Values estimated by a neural network (not simulated directly):

At the ML-r2SCAN with HSE06 band edges level, HfH2 on ZnTe(001) (remark: this method failed a lab check) shows a barrier height Φ_Bn of 0.9 eV.

According to ML-r2SCAN with HSE06 band edges, Zr3Cu4Si2 on 3C-SiC(001) (remark: this method failed a lab check) has a barrier height Φ_Bn of 0.3 eV.

According to ML-r2SCAN with HSE06 band edges, a ScAg₄/Si(001) stack, with interfacial Te (remark: this method failed a lab check) has a barrier height Φ_Bn of 0.2 eV.

According to ML-r2SCAN with HSE06 band edges, a Pt₂Sn₃/BP(110) stack (remark: this method failed a lab check) has a barrier height Φ_Bn of 1.3 eV.

According to ML-r2SCAN with HSE06 band edges, a Ni₃Si/CdS(101̄0) stack (remark: this method failed a lab check) has a barrier height Φ_Bn of 0.3 eV.

According to ML-r2SCAN with HSE06 band edges, a Cr₃Ga/Ge(001) stack (remark: this method failed a lab check) has a barrier height Φ_Bn of 0.6 eV.

At the ML-r2SCAN with HSE06 band edges level, a TiCr₂/c-BN(001) stack (remark: this method failed a lab check) shows a barrier height Φ_Bn of 3.2 eV.

At the ML-r2SCAN with HSE06 band edges level, a TiB/AlGaSb₂(110) stack (remark: this method failed a lab check) shows a barrier height Φ_Bn of 0.4 eV.

At the ML-r2SCAN with HSE06 band edges level, a TaNi₃/CdSe(0001̄) stack (remark: this method failed a lab check) shows a barrier height Φ_Bn of 0.3 eV.

At the ML-r2SCAN with HSE06 band edges level, a FeB₄/AlSb(001) stack (remark: this method failed a lab check) shows a barrier height Φ_Bn of 0.9 eV.

At the ML-r2SCAN with HSE06 band edges level, a PtSn/Si(110) stack, with interfacial As (remark: this method failed a lab check) shows a barrier height Φ_Bn of 0.5 eV.

According to ML-r2SCAN with HSE06 band edges, a Ti₄P₃/AlGaN₂(0001̄) stack (remark: this method failed a lab check) has a barrier height Φ_Bn of 1.7 eV.

According to ML-r2SCAN with HSE06 band edges, a Ta₂Ni/β-Ga₂O₃(001) stack (remark: this method failed a lab check) has a barrier height Φ_Bn of 0.0 eV.

At the ML-r2SCAN with HSE06 band edges level, Nb4N5 on O-terminated diamond(111) (remark: this method failed a lab check) shows a barrier height Φ_Bn of 3.5 eV.

At the ML-r2SCAN with HSE06 band edges level, a VCoSi/SiGe(110) stack (remark: this method failed a lab check) shows a barrier height Φ_Bn of 0.7 eV.

According to ML-r2SCAN with HSE06 band edges, a Pt₃Te₄/Si(110) stack (remark: this method failed a lab check) has a barrier height Φ_Bn of 0.7 eV.

According to ML-r2SCAN with HSE06 band edges, a VIr/N-terminated diamond(001) stack (remark: this method failed a lab check) has a barrier height Φ_Bn of 3.3 eV.

At the ML-r2SCAN with HSE06 band edges level, Ru2B3 on Si(001), with segregated S (remark: this method failed a lab check) shows a barrier height Φ_Bn of 0.4 eV.

At the ML-r2SCAN with HSE06 band edges level, a ScCu/SiGe(110) stack (remark: this method failed a lab check) shows a barrier height Φ_Bn of 0.5 eV.

At the ML-r2SCAN with HSE06 band edges level, an Er₅Si₃/Ge(001) stack (remark: this method failed a lab check; 4f levels left out) shows a barrier height Φ_Bn of 0.3 eV.

According to ML-r2SCAN with HSE06 band edges, a RhAs/AlGaSb₂(110) stack (remark: this method failed a lab check) has a barrier height Φ_Bn of 0.5 eV.

At the ML-r2SCAN with HSE06 band edges level, a ReO₃/AlP(110) stack (remark: this method failed a lab check) shows a barrier height Φ_Bn of 1.3 eV.

According to ML-r2SCAN with HSE06 band edges, ZrRh3 on c-BN(110) (remark: this method failed a lab check) has a barrier height Φ_Bn of 3.0 eV.

At the ML-r2SCAN with HSE06 band edges level, a Ti₂N/Si(110) stack (remark: this method failed a lab check) shows a barrier height Φ_Bn of 0.4 eV.

At the ML-r2SCAN with HSE06 band edges level, a Ti₅Ge₃/AlGaN₂(0001) stack (remark: this method failed a lab check) shows a barrier height Φ_Bn of 0.9 eV.

At the ML-r2SCAN with HSE06 band edges level, a Ti₃AlC₂/N-terminated diamond(001) stack (remark: this method failed a lab check) shows a barrier height Φ_Bn of 3.6 eV.

According to ML-r2SCAN with HSE06 band edges, Pt2Sn3 on InGaP2(001) (remark: this method failed a lab check) has a barrier height Φ_Bn of 1.0 eV.

According to ML-r2SCAN with HSE06 band edges, a SrGe/β-Ga₂O₃(001) stack (remark: this method failed a lab check) has a barrier height Φ_Bn of -0.1 eV.

At the ML-r2SCAN with HSE06 band edges level, Mo2B on Si(001), with segregated In (remark: this method failed a lab check) shows a barrier height Φ_Bn of 0.5 eV.

At the ML-r2SCAN with HSE06 band edges level, a ZrRu/ZnO(101̄0) stack (remark: this method failed a lab check) shows a barrier height Φ_Bn of -0.2 eV.

At the ML-r2SCAN with HSE06 band edges level, a MoN/3C-SiC(001) stack (remark: this method failed a lab check) shows a barrier height Φ_Bn of 0.3 eV.

According to ML-r2SCAN with HSE06 band edges, an Au₃Cu/diamond(111) stack (remark: this method failed a lab check) has a barrier height Φ_Bn of 4.1 eV.